1. cubic Be3PtNi8Si4 (No. 221): ML-HSE06 hybrid DFT predicted band gap 0.0 eV
2. monoclinic AuPd4Sb (No. 12): ML-r²SCAN, quasi-harmonic to first order mean linear thermal expansion at 300 K by r2SCAN 15 10⁻⁶/K
3. Ta2Ni/GaAs(001) stack: ML-r²SCAN with HSE06 band edges (remark: this method failed a lab check) electron barrier 0.7 eV
4. crystalline Mo3HfN4 deposited on amorphous Al2O3: ML-r2SCAN meta-GGA (remark: a learned potential made the glass; this method failed a lab check) effective work function 3.5 eV